Predictions of a model fitted to DFT

ML-HSE06 on a learned potential's paths run on monoclinic AgPS2 (C2/c), S diffusing interstitially, path: the easiest finished: migration energy = 0.6 eV